Machine-learning estimates, not calculations

| crystal | functional | remark | work of separation [J m⁻²] |
|---|---|---|---|
| Co(0001) on TiSi(110) (FeB structure) | ML-predicted r2SCAN+rVV10 | this method has passed no lab check, and failed one on pairs that react | 3.5 |
| R-3m PdCoO2(01-12) on P63/mmc Ti(10-10) | ML-predicted r2SCAN+rVV10 | - | 4.79 |